Estimated by a model fitted to DFT

{"compound": "tetragonal tin(100) covered by monoclinic Pt3Si(11-1)", "method": "ML-estimated r²SCAN+rVV10", "work of separation [J/m²]": 2.46}
{"compound": "rock-salt potassium hydride (110) covered by bcc lithium(110)", "method": "ML-estimated r²SCAN+rVV10", "remark": "this method failed a lab check: work of separation", "work of separation [J/m²]": 0.54}
{"compound": "trigonal silica(10-10) covered by hexagonal rhenium(10-11)", "method": "ML-estimated r²SCAN+rVV10", "remark": "this method failed a lab check: work of separation", "work of separation [J/m²]": 2.77}
{"compound": "Pm-3m NbIr3(100) on I4/mcm Ta2Si(101)", "method": "ML-estimated r²SCAN+rVV10", "work of separation [J/m²]": 5.42}
{"compound": "orthorhombic molybdenum diphosphide (111) covered by tetragonal CoGa3(111)", "method": "ML-estimated r²SCAN+rVV10", "work of separation [J/m²]": 2.1}
{"compound": "rhombohedral potassium lutetium sulfide (0001) covered by cubic gallium arsenide (110)", "method": "ML-estimated r²SCAN+rVV10", "work of separation [J/m²]": 0.26}
{"compound": "tetragonal yttrium tetraboride (100) covered by L21 Co2MnAl(111)", "method": "ML-estimated r²SCAN+rVV10", "work of separation [J/m²]": 3.87}
{"compound": "P63/mmc Os(0001) on P-3m1 Ta2C(0001)", "method": "ML-estimated r²SCAN+rVV10", "work of separation [J/m²]": 6.29}
{"compound": "rhodium(111)/Ti-terminated orthorhombic perovskite-structured calcium titanate (010)", "method": "ML-estimated r²SCAN+rVV10", "remark": "this method failed a lab check: a work of adhesion's change between two substrates", "work of separation [J/m²]": 1.6}
{"compound": "tetragonal TaMoN(001) covered by tetragonal tantalum arsenide (001)", "method": "ML-estimated r²SCAN+rVV10", "work of separation [J/m²]": 3.01}
{"compound": "L10 NbIr(101) covered by cubic holmium monotelluride (100)", "method": "ML-estimated r²SCAN+rVV10", "work of separation [J/m²]": 2.28}
{"compound": "rhombohedral alumina(01-12) covered by tetragonal pentatungsten trisilicide (100)", "method": "ML-estimated r²SCAN+rVV10", "remark": "this method failed a lab check: work of separation", "work of separation [J/m²]": 1.64}
{"compound": "cubic lutetium titanate (110) covered by cubic Ta3Al2C(110)", "method": "ML-estimated r²SCAN+rVV10", "remark": "this method failed a lab check: work of separation", "work of separation [J/m²]": 1.88}
{"compound": "orthorhombic platinum digermanide (110) covered by fcc platinum(110)", "method": "ML-estimated r²SCAN+rVV10", "work of separation [J/m²]": 3.75}
{"compound": "P4/nmm PrOCl(001) on P63mc KSnAs(10-10)", "method": "ML-estimated r²SCAN+rVV10", "work of separation [J/m²]": 0.35}
{"compound": "α-Ti3AlC2(0001) covered by C15 YPt2(111)", "method": "ML-estimated r²SCAN+rVV10", "work of separation [J/m²]": 4.95}
{"compound": "hexagonal tantalum diboride (10-12) covered by tetragonal CoPt(100)", "method": "ML-estimated r²SCAN+rVV10", "work of separation [J/m²]": 4.08}
{"compound": "fluorite-type mercuric fluoride (111) covered by fcc lead(111)", "method": "ML-estimated r²SCAN+rVV10", "remark": "this method failed a lab check: work of separation", "work of separation [J/m²]": 1.42}
{"compound": "orthorhombic calcium chloride (010) covered by tetragonal pentamolybdenum trisilicide (101)", "method": "ML-estimated r²SCAN+rVV10", "remark": "this method failed a lab check: work of separation", "work of separation [J/m²]": 0.88}
{"compound": "cubic Co2MnGa(110) covered by trigonal IrGe4(10-11)", "method": "ML-estimated r²SCAN+rVV10", "work of separation [J/m²]": 2.69}
{"compound": "rhombohedral ZnPdF6(0001) covered by cubic rubidium selenide (111)", "method": "ML-estimated r²SCAN+rVV10", "work of separation [J/m²]": 1.07}
{"compound": "rhombohedral bismuth selenide (0001) covered by rhombohedral Ba2NF(01-12)", "method": "ML-estimated r²SCAN+rVV10", "work of separation [J/m²]": 0.57}
{"compound": "tetragonal dinickel boride (110) covered by orthorhombic titanium monosilicide (001)", "method": "ML-estimated r²SCAN+rVV10", "work of separation [J/m²]": 3.7}
{"compound": "PbFCl-type NdSF(001) covered by cubic silver bromide (110)", "method": "ML-estimated r²SCAN+rVV10", "work of separation [J/m²]": 0.69}
{"compound": "MAX-phase Ti2GaN(0001) covered by hexagonal nickel antimonide (10-11)", "method": "ML-estimated r²SCAN+rVV10", "work of separation [J/m²]": 3.84}
{"compound": "rhombohedral RbSmSe2(10-14) covered by trigonal tellurium(10-10)", "method": "ML-estimated r²SCAN+rVV10", "work of separation [J/m²]": 0.37}
{"compound": "orthorhombic BaB2Se6(001) covered by cubic scandium antimonide (100)", "method": "ML-estimated r²SCAN+rVV10", "remark": "this method failed a lab check: work of separation", "work of separation [J/m²]": 0.28}
{"compound": "hexagonal InGaO3(0001) covered by CrB-type nickel monoboride (010)", "method": "ML-estimated r²SCAN+rVV10", "remark": "this method failed a lab check: work of separation", "work of separation [J/m²]": 0.89}
{"compound": "P63/mmc Nb4AlC3(0001) on Fm-3m Xe(111)", "method": "ML-estimated r²SCAN+rVV10", "remark": "this method failed a lab check: work of separation", "work of separation [J/m²]": 0.26}
{"compound": "cubic lanthanum dihydride (111) covered by orthorhombic iridium monosilicide (011)", "method": "ML-estimated r²SCAN+rVV10", "work of separation [J/m²]": 2.41}
{"compound": "Cmcm FeAl6(111) on R-3m KYS2(0001)", "method": "ML-estimated r²SCAN+rVV10", "remark": "this method failed a lab check: work of separation", "work of separation [J/m²]": 0.24}
{"compound": "Pm-3m NdCd(110) on Pm-3n Nb3Au(100)", "method": "ML-estimated r²SCAN+rVV10", "work of separation [J/m²]": 2.8}